Estimates, from a fitted model

For each compound: ML-estimated Poisson ratio; ML-estimated highest phonon frequency [cm-1]; ML-estimated room-temperature thermal conductivity [W/m·K]
Ga$_6$As = 0.24 257 17.0
Cu$_2$Ga$_{0.08}$Ge$_{0.92}$Se$_3$ = 0.27 286 1.57
LaAl$_3$Co$_2$ = 0.25 378 6.5
Cu$_2$Ga$_{0.02}$Ge$_{0.98}$Se$_3$ = 0.28 280 1.65
TiV4CN4 = 0.26 701 19.0
LuNiN$_2$ = 0.27 719 14.0
Ba0.42Ni4Sn4.5Sb7.5 = 0.27 216 16.7
Fe$_2$GeSe$_4$ = 0.28 303 2.11
Al$_{0.0057}$GeB$_{0.0133}$C$_{1.017}$ = 0.17 831 194
Al0.01Si0.99 = 0.23 523 63